formula & symmetry & theory & hole effective mass mh* [m_0] \\
\hline
Sb12H4Br4O2 & P2_1/c, monoclinic & ML-r2SCAN+rVV10 & 0.53 \\